{"formula": "Zn11Pb", "sg": "I41/amd", "xc": "ML-DFT-r2SCAN", "permittivity at 633 nm (ε2)": 36.9}
{"formula": "MoMg3B4", "sg": "Pm", "xc": "ML-DFT-r2SCAN", "longitudinal sound speed [km/s]": 8.22}
{"formula": "Li2InGaTe4", "sg": "I-42m", "case": "temp. 300 K", "xc": "ML-r2SCAN+rVV10", "median free path (heat carriers) [nm]": 83}
{"formula": "YIr4As2", "sg": "I4/m", "xc": "ML-DFT-r2SCAN", "reflectance (550 nm) [%]": 50.5}